Machine-learning estimates, not calculations

| Formula | Functional | Remark | Result |
|---|---|---|---|
| Sc(0001)/tugarinovite-type WO2(111) stack | ML-r2SCAN+rVV10 | this method has passed no lab check, and failed one on pairs that react | work of interfacial separation per unit area 3.31 J/m² |
| trigonal Li2CeP2(0001)/orthorhombic LaOS(110) | ML-r2SCAN+rVV10 | - | interface separation energy 0.92 J/m² |
| Cu3Au-type HfIr3(111)/MgCu2-type ScNi2(100) | ML-r2SCAN+rVV10 | - | interface separation energy 4.5 J/m² |
| Im-3m Mo(110) on Pm-3m ZrRh3(110) | ML-r2SCAN+rVV10 | - | interface separation energy 4.98 J/m² |
| orthorhombic K2S3(100)/rhombohedral MgB9N(10-11) | ML-r2SCAN+rVV10 | - | interface separation energy 1.16 J/m² |
| Na(110)/Mo-terminated CuAl2-type Mo2B(001) stack | ML-r2SCAN+rVV10 | this method has passed no lab check, and failed one on pairs that react | work of interfacial separation per unit area 1.43 J/m² |
| Rh(001)/valentinite-type Sb2O3(100) stack | ML-r2SCAN+rVV10 | this method failed a lab check: a work of adhesion's change between two substrates | work of interfacial separation per unit area 1.05 J/m² |
| tetragonal K2PdCl4(111)/tetragonal TlInSe2(110) | ML-r2SCAN+rVV10 | - | interface separation energy 0.28 J/m² |